Machine-learning estimates for possibly hypothetical materials (not calculations)

When triclinic C16H20Cu2MgN2O22 (P-1) is calculated with ML-r²SCAN+rVV10, the compression modulus is 29.3 GPa.
When monoclinic MoHfSr2O6 (P21/c) is calculated with ML-r²SCAN+U (remark: without LO-TO splitting), the highest-frequency Γ mode without LO–TO splitting is 812 cm⁻¹.
We ran ML-r²SCAN+rVV10 on non-crystalline Al0.62Si0.38O1.229N0.307 (remark: a learned potential made the glass) and found that its energy of formation is -2.68 eV/atom.
When the AlP0.125Sb0.875–GaAs0.75P0.25 heterointerface, strained to Zn0.875Mg0.125Te (001) is calculated with ML-HSE06+SOC (remark: this method failed a lab check), the CBO (GaAs0.75P0.25 − AlP0.125Sb0.875) is -0.92 eV.
We ran ML-r²SCAN on In and Zn on each other's sites in Zn2In (P63/mmc) (charge: 0) and found that its total energy change on exchanging the positions of two nearby atoms is 0.24 eV.
We ran ML-r²SCAN on a (010) slab of monoclinic Mg5Ce2LaGe6N15 (Pc) and found that its VBM depth below vacuum is 4.30 eV.
When non-crystalline W10Ta15Se75 is calculated with ML-r²SCAN (remark: a learned potential made the glass), the dielectric constant κ (static) is 13.0.
We ran ML-r²SCAN+rVV10 on Sn4O4BrF3 (Pc) and found that its rigidity modulus is 24.8 GPa.
We ran ML-HSE on trigonal Na2GeMoO6 (P-31c) and found that its predicted band-gap energy is 3.61 eV.
When tetragonal Nb3Ta2O12 (P4/mmm) is calculated with ML-r²SCAN, the predicted band-gap energy is 0.00 eV.
When a (0001) slab of rhombohedral Zr9SiAs8 (R-3m) is calculated with an ML model of the study of adsorption in HSE06+D4 (starting from r²SCAN's structures), the O adsorption energy (HSE06+D4) is -1.59 eV.
When orthorhombic ZnSc2MgLi2F12 (Pnnn) is calculated with ML-r²SCAN, the m_h* is 13.0 m0.
When a (001) slab of monoclinic Sc4PTe2Mg (P2/m) is calculated with ML-r²SCAN, the surface formation energy is 0.79 J/m².
We ran ML-r²SCAN on hexagonal LaH3S3O12 (P63) and found that its electron effective mass is 41 m0.
When a (001) slab of tetragonal Ga3Ta3N4 (P4mm) is calculated with ML-r²SCAN, the energy of fluorine adsorption with the regularized-restored SCAN (r²SCAN) functional is -1.49 eV.
When ML α-In2Se3 (tetrahedral In down) supported on PtTe2 is calculated with ML-r²SCAN+rVV10, the unrelaxed W_sep is 0.29 J/m².